Estimates, from a fitted model

Each compound, then its ML-estimated energy gap [eV]
NaB3P2Se10 2.5
BaHfS1.5Te1.5 1.0
Cs0.92Sr0.08CdSbSe3 1.8
Ho1.97La0.03Te3 0.8
CdSi0.1Sn0.9As2 0.33
YAgHg2Se4 1.0
AgInN2Zn 1.1
La2Ni0.6Cd0.4O4 3.0